This document contains no calculations or measurements, only machine-learned estimates of what each named method would give. Some random noise has been added.

Applied to the Ir(111)/rhombohedral MoB2-type MoB2(01-12) junction incorporating a sheet density of 8.1e14 S atoms per cm² (remark: not checked against measurements), surrogate DFT-r2SCAN gives the separation energy per unit area (after relaxation, impurity kept on the side that minimizes the energy) as about 0.64 J/m2.
If surrogate DFT-r2SCAN is used for Ni(111) on ZrO2(001) (baddeleyite type) with O at a coverage of 1/2 ML where the two meet (remark: not checked against measurements), the resulting relaxed interfacial work of separation is 0.52 J/m2.
Question: For an interface holding 3.0 atoms/nm² of N between Rh(111) and wurtzite-type ZnO(10-10) (remark: this method failed a lab check: a work of adhesion's change between two substrates), what is the relaxed adhesion energy (work per area to split the interface, minimized over which surface keeps the impurity) in surrogate r²SCAN+rVV10? Answer: 1.5 J/m2.
Method: surrogate DFT-r2SCAN; property: separation energy per unit area (after relaxation, impurity kept on the side that minimizes the energy); structure: the TiN(001)/TaN(110) (rock salt type) interface after the addition of an amount of Cr equivalent to 0.62 ML (remark: not checked against measurements); value: 2.7 J/m2.
For reference, the surrogate DFT-r2SCAN relaxed separation energy per unit area for Si3N4(0001) (α-silicon nitride type) coated with Rh(111), with H at an areal density of 7.7 nm^-2 at the boundary (remark: not checked against measurements) is 1.2 J/m2.
Note on CuAu(101) on FeB-type TiSi(210) with O at 0.59 monolayer coverage trapped beneath the film (remark: this method has passed no lab check, and failed one on pairs that react): interfacial work of separation (both surfaces relaxed, impurity retained by the one that binds it more strongly) with surrogate r²SCAN+rVV10 is 0.9 J/m2.
Surrogate DFT-r2SCAN predicts the interfacial work of separation (both surfaces relaxed, impurity retained by the one that binds it more strongly) for the Co(0001)/X2 oxyorthosilicate-type Y2SiO5(-111) interface after the addition of C impurities at 1.2e15 cm⁻² (remark: not checked against measurements) to be 0.78 J/m2.
When the NiAl(110)/rutile-type MgF2(100) stack with a sheet density of 6.4e14 Al atoms per cm² between the layers (remark: not checked against measurements) is treated with surrogate DFT-r2SCAN, the relaxed separation work (lower of the values for leaving the impurity on the film or on the substrate) is 0.33 J/m2.
Property: relaxed film-substrate work of separation; system: a layer of Cr(110) on a substrate of Fe2P-type Pd2Si(10-11) with F at 2.3 atoms per nm² sandwiched between them (remark: not checked against measurements); surrogate DFT-r2SCAN value: about 2.44 J/m2.
Estimated relaxed film-substrate work of separation for the Nb(110)/delafossite-type PtCoO2(01-12) stack with 11.6 atoms/nm² of Cl between the layers (remark: this method has passed no lab check, and failed one on pairs that react) (surrogate r²SCAN+rVV10): about 0.4 J/m2.
With the surrogate DFT-r2SCAN functional, the relaxed interfacial work of separation for the interface between Os(0001) and Fe2P-type Pd2Si(11-21) containing 9.4 atoms/nm² of B (remark: not checked against measurements) works out to 3.53 J/m2.
Within the surrogate DFT-r2SCAN approximation, the relaxed work of separation (impurity left on the energetically preferred surface) for the Ru(0001)/GeO2(0001) (quartz type) interface after the addition of 3.6 atoms/nm² of B (remark: not checked against measurements) takes the value about 0.1 J/m2.
We consider FeB-type TiSi(001) coated with Al3Sc(111), with 9.2e14 atoms/cm² of Cl at the boundary (remark: not checked against measurements), for which the surrogate DFT-r2SCAN relaxed separation work is 0.63 J/m2.
For the work of adhesion (energy per area to part the interface into relaxed surfaces, leaving the impurity where the energy is lower) for a film of Ag(111) on ζ-Fe2N-type W2C(111) with 6.1e14 C atoms per square centimetre at the interface (remark: this method has passed no lab check, and failed one on pairs that react), the surrogate r²SCAN+rVV10 value is 1.7 J/m2.
When an interface holding an amount of Mn equivalent to 1.80 ML between Pb(001) and β-YF3-type YF3(001) (remark: this method failed a lab check: a work of adhesion's change between two substrates) is treated with surrogate r²SCAN+rVV10, the relaxed separation work is 0.8 J/m2.
Using surrogate DFT-r2SCAN, we find that the relaxed separation work for the Cu(001)/Sr-terminated cubic perovskite-type SrMoO3(001) stack with 8.9e14 Cl atoms per square centimetre between the layers (remark: not checked against measurements) is 0.1 J/m2.
This section concerns Au(111) deposited over 4.0 atoms/nm² of O on X2 oxyorthosilicate-type Y2SiO5(-111) (remark: not checked against measurements), whose work of adhesion (energy per area to part the interface into relaxed surfaces, leaving the impurity where the energy is lower) in surrogate DFT-r2SCAN is 0.7 J/m2.
